Estimated by a model fitted to DFT

monoclinic ZrO2 (P21/c), Lu_Zr-Mg_Zr pair; ML-HSE06 (remark: shallow levels aren't counted); energy of the 0/-1 transition below the conduction band bottom 4.21 eV